Estimates, from a fitted model

Columns: ML-estimated static dielectric constant; ML-estimated Debye temperature [K]
Y$_4$Si$_3$O$_{12}$ = 9, 545
TbGaO$_3$ = 16, 511
CsSc(IO$_3$)$_4$ = 12, 224
Nd$_2$MgIrO$_6$ = 17, 410
Ca$_{0.05}$Sr$_{1.95}$BiNbCe$_{0.018}$O$_{6.04}$ = 63, 359
Ba$_2$YPt$_{0.03}$Nb$_{0.97}$Ce$_{0.016}$O$_{6.032}$ = 40, 458
Nd$_2$AlSbO$_7$ = 18, 529
Rb$_{0.3}$K$_{0.7}$H$_2$N (P2$_1$/m) = 6.6, 279
Gd$_2$MnCuO$_6$ = 19, 406
NdTiNbO$_6$ = 35, 467
Zn$_{0.46}$Co$_{0.54}$O = 14, 471
BeBSiO$_4$(ONa) = 6.0, 729
Sr$_3$MnNb$_2$O$_9$ = 40, 456
CeTiNbO$_6$ (Pnma) = 43, 457
Sr$_8$Ce$_2$Mg$_3$Si$_6$O$_{27}$ = 10, 501
Sr$_2$NdVS$_6$ (I4/m) = 18, 272
Sr$_{0.576}$Ba$_{1.344}$Nd$_{0.04}$Ce$_{0.04}$MgGe$_2$O$_7$ = 10, 390
PbSn$_{0.68}$Ti$_{0.32}$O$_3$ = 400, 322
ClBr = 4.0, 128
Sr3CaNb2O9 = 33, 464
TlI3Cl6 = 6.7, 112
Pt(SO4)2 = 5.6, 307
SrHf0.7Ti0.3O3 = 48, 484
DyGeTaO$_6$ = 20, 457